ML estimates:

We ran ML-r2SCAN on BaCa₇ [Immm] and found that its wavelength (dip in reflectance) is 495 nm.

We ran ML-r2SCAN+rVV10 on Cu₂HgBaTeSe₃ [Cm] and found that its wavelength (dip in reflectance) is 573 nm.

When Sc₃Ag₂Ge₃ [Cmcm] is calculated with ML-r2SCAN, the wavelength (dip in reflectance) is 529 nm.

When Sr₂Ga₃AuSb₄ [P4̄m2] is calculated with ML-r2SCAN, the wavelength (dip in reflectance) is 594 nm.

When Ni₂Au₃Zn₄ [C2/m] is calculated with ML-r2SCAN, the wavelength (dip in reflectance) is 475 nm.

When YIrZn3 [P21/m] is calculated with ML-r2SCAN, the wavelength (dip in reflectance) is 454 nm.

We ran ML-r2SCAN+rVV10 on La₄Bi₂PS [Imma] and found that its wavelength (dip in reflectance) is 589 nm.

When Mg₂In₂Sn₅SbPd₃ [C2/c] is calculated with ML-r2SCAN, the wavelength (dip in reflectance) is 572 nm.

We ran ML-r2SCAN on Ti₃Sn₃Pd₂Au₂ [P6̄m2] and found that its wavelength (dip in reflectance) is 503 nm.

We ran ML-r2SCAN+rVV10 on La₅AuTe₄ [I4/m] and found that its wavelength (dip in reflectance) is 522 nm.

We ran ML-r2SCAN on Y₂AuGe₂ [C2/m] and found that its wavelength (dip in reflectance) is 583 nm.

When Mg₂In₅ [P4/mbm] is calculated with ML-r2SCAN, the wavelength (dip in reflectance) is 542 nm.

When V₂CrAl [P4/mmm] is calculated with ML-r2SCAN, the wavelength (dip in reflectance) is 573 nm.

We ran ML-r2SCAN on ZrCu₂Au₂ [C2/m] and found that its wavelength (dip in reflectance) is 508 nm.

When SrZnInAl₂ [I4mm] is calculated with ML-r2SCAN, the wavelength (dip in reflectance) is 540 nm.

When Mg2Pd5As [Pbam] is calculated with ML-r2SCAN, the wavelength (dip in reflectance) is 513 nm.

We ran ML-r2SCAN+rVV10 on Eu₄PI₃ [R3̄m] and found that its wavelength (dip in reflectance) is 615 nm.

When Zr₆IrAg₅ [Immm] is calculated with ML-r2SCAN, the wavelength (dip in reflectance) is 427 nm.

When Al₆Zn₂Ga₅Pt₃ [P2₁/m] is calculated with ML-r2SCAN, the wavelength (dip in reflectance) is 552 nm.

We ran ML-r2SCAN on Ti₂NiZn [P4/mmm] and found that its wavelength (dip in reflectance) is 550 nm.

When YZn₄ [Cmcm] is calculated with ML-r2SCAN, the wavelength (dip in reflectance) is 449 nm.

We ran ML-r2SCAN on Mn3NiP2 [Pmc21] and found that its wavelength (dip in reflectance) is 475 nm.

When MgZrP [P4/nmm] is calculated with ML-r2SCAN, the wavelength (dip in reflectance) is 563 nm.

We ran ML-r2SCAN on FeZr₂Ti₉ [P4/mmm] and found that its wavelength (dip in reflectance) is 454 nm.